orthorhombic ordered Sr0.75Ca0.25Br2O6 (#43) was studied in ML-r2SCAN+rVV10, where its estimated band gap equals 4.45 eV.
Within ML-r2SCAN, hexagonal ScMo3N5 (scandium molybdenum nitride) (#194) is found to have an estimated band gap of 0.00 eV.
Ba2Al2In2Te7Se (Cm) was studied in ML-r2SCAN, where its estimated band gap equals 1.60 eV.
Mg2NiAu3Sn4 (P-4m2) was studied in ML-r2SCAN, where its estimated band gap equals 0.00 eV.
Within ML-r2SCAN, orthorhombic intermetallic Pt3Cu5 (#65) is found to have an estimated band gap of 0.00 eV.
tetragonal KNi2P2 (potassium nickel phosphide) (#139) was studied in ML-r2SCAN, where its estimated band gap equals 0.00 eV.
Within ML-r2SCAN+rVV10, BaLaBeRuO6 (Pm) is found to have an estimated band gap of 1.06 eV.
Within ML-r2SCAN+rVV10, orthorhombic Cs2NaLaSb2 (cesium sodium lanthanum antimonide) (#72) is found to have an estimated band gap of 1.38 eV.
rhombohedral Cs4CdP2 (cesium cadmium phosphide) (#166) was studied in ML-r2SCAN+rVV10, where its estimated band gap equals 0.97 eV.
Within ML-r2SCAN, trigonal MgSi4C4O (#156) is found to have an estimated band gap of 2.12 eV.
Within ML-r2SCAN, orthorhombic UMn5As3 (uranium manganese arsenide) (#62) is found to have an estimated band gap of 0.00 eV.
Within ML-r2SCAN, tetragonal intermetallic MgIn3Sn4 (#123) is found to have an estimated band gap of 0.00 eV.